Estimates from a network trained on simulations (not simulated directly):

amorphous Nb0.8Zr0.2O2.4 on GaN
functional: ML-r2SCAN with hybrid band edges
remark: a learned potential made the glass; this method failed a lab check
electron barrier: 0.84 eV

GaN–a-Ti0.8Nd0.2O1.9 interface
functional: ML-r2SCAN with hybrid band edges
remark: a learned potential made the glass; this method failed a lab check; 4f levels left out
electron barrier: 0.79 eV